Machine-learning estimates, not calculations

Q: What does ML-estimated r²SCAN+rVV10 give for the I4/mcm Pt3Ge(101)/P63/mmc Re(10-11) interface?
A: The work of separation is 5.13 J/m².

Task: estimate the ML-estimated r²SCAN+rVV10 result for the Fm-3m YP(100)/P-4m2 InGaAs2(001) [zincblende (100)] interface (remark: this method failed a lab check: work of separation).
Answer: work of separation 1.19 J/m²